ML-r2SCAN predicts that a film of Ir$_2$Si on O-terminated diamond(001) has an interface energy of -1.1 J/m².
ML-r2SCAN gives the (110) surface of Mg2CdSeS2 [Cmc21] a surface energy of 0.5 J/m².
ML-r2SCAN gives amorphous Al69Si21Ta10 oxide (remark: a learned potential made the glass) a formation energy of -3.0 eV/atom.
ML-r2SCAN predicts that amorphous CoBiMoB (atomic ratio Co:Bi:Mo:B = 52:20:6:22) (remark: a learned potential made the glass) has a formation energy of 0.2 eV/atom.